Machine-learning estimates, not calculations

TiN(100) [Fm-3m]/CaAgAs(10-10) [P-62m] stack / ML-r2SCAN+rVV10 (remark: this method failed a lab check: work of separation) / work of interfacial separation: 1.11 J m-2